Q: What does ML-r2SCAN give for TaCuSi2Ge7 [No. 162]?
A: The estimated band gap is 0.00 eV.

Q: What does ML-r2SCAN give for Ac2Sc6AsSe6 [No. 227]?
A: The estimated band gap is 0.00 eV.